Values estimated by a neural network for known or invented materials

TlMoF8 (thallium molybdenum fluoride) (P2_1)
functional: ML-r2SCAN+U+rVV10
estimated band gap: 1.85 eV

V3Sb2Mo9Se16 (Pm)
functional: ML-r²SCAN
estimated band gap: 0.00 eV

In7Cu7Sn15At2 (C2)
functional: ML-r2SCAN+rVV10
estimated band gap: 0.00 eV

BaMgAuSe (P4332)
functional: ML-r2SCAN+rVV10
estimated band gap: 0.00 eV